Machine-learning estimates for real and hypothetical materials (not simulated directly):

Rb3ScBi2S6 (C2/m) | ML-HSE | predicted Eg (direct) 2.9 eV
Gd4Te3Br6 (C2/c) | ML-r2SCAN+rVV10 | predicted Eg (direct) 1.7 eV
CsMg4As2P (P212121) | ML-r²SCAN | predicted Eg (direct) 1.8 eV
HfAl2Zn4Cu2S10 (Cm) | ML-HSE | predicted Eg (direct) 2.2 eV
La3AsS5Br2 (P1) | ML-HSE | predicted Eg (direct) 3.2 eV
ScF3 (Pnma) | ML-HSE | predicted Eg (direct) 9.1 eV
Li2Ni5MnO8 (P42/mmc) | ML-HSE | predicted Eg (direct) 2.8 eV
AlTiTaO6 (P42nm) | ML-r²SCAN | predicted Eg (direct) 2.5 eV
CdSm2O4 (Pnma) | ML-HSE (remark: 4f levels left out) | predicted Eg (direct) 3.8 eV
K6NbTlAs4 (Pnma) | ML-HSE | predicted Eg (direct) 1.8 eV
Tl2CaSiS4 (I-42m) | ML-r²SCAN | predicted Eg (direct) 1.6 eV
K2SbF5 (Cmcm) | ML-r²SCAN | predicted Eg (direct) 5.4 eV
Sr3Ga2As4 (C2/c) | ML-HSE | predicted Eg (direct) 1.4 eV
KTl2ScF6 (P42/mnm) | ML-r2SCAN+U | predicted Eg (direct) 4.9 eV
Ca7O6S (P63) | ML-HSE | predicted Eg (direct) 4.4 eV
Mn2Si3O8 (R-3m) | ML-HSEsol | predicted Eg (direct) 5.0 eV
Ra3Mg2[B4O9(OH)](BO3) (Cm) | ML-r²SCAN | predicted Eg (direct) 4.6 eV
Mg12TiSn2Se6S21 (P21) | ML-r2SCAN+rVV10 | predicted Eg (direct) 1.0 eV
Li4BH19C3N10 (Pnma) | ML-HSE | predicted Eg (direct) 6.0 eV
Cs3MoF8 (Cmc21) | ML-r2SCAN+U | predicted Eg (direct) 1.8 eV
CrGeSbO6 (P-31c) | ML-r2SCAN+U | predicted Eg (direct) 2.7 eV
C14H12ClNO4 (C2) | ML-r2SCAN+rVV10 | predicted Eg (direct) 3.2 eV
K2Mn(IO3)6 (R-3) | ML-r²SCAN | predicted Eg (direct) 2.3 eV
ZnYGeN3 (P21) | ML-r²SCAN | predicted Eg (direct) 2.6 eV